Machine-learning estimates, not calculations

Within estimated r2SCAN+rVV10, hexagonal AlN(10-10) covered by orthorhombic SrCaGe(100) is found to have a work of separation of 1.54 J/m².